ML-r2SCAN gives Ti4Au5Al (P4/mmm) an interband ε2 (3 eV) of 11.4.
ML-r2SCAN gives Ba8Au2Si (Cm) an interband ε2 (3 eV) of 4.68.
ML-r2SCAN predicts that monoclinic Hf₂₁Mn₁₈Zn₃Cu₈ (No. 10) has an interband ε2 (3 eV) of 14.2.
ML-r²SCAN+rVV10 predicts that monoclinic TiCu₃P₂ (No. 12) has an interband ε2 (3 eV) of 15.4.
ML-r2SCAN gives monoclinic Ca₄₂YMg₂Al₂Ni (No. 5) an interband ε2 (3 eV) of 2.56.
ML-r2SCAN gives TiMnCr14 (Fm-3m) an interband ε2 (3 eV) of 24.2.
ML-r2SCAN gives tetragonal Sr₂AlCu₄Si₃ (No. 115) an interband ε2 (3 eV) of 8.8.
ML-r2SCAN predicts that cubic HfZr₇NbRu₂Rh₂ (No. 216) has an interband ε2 (3 eV) of 17.5.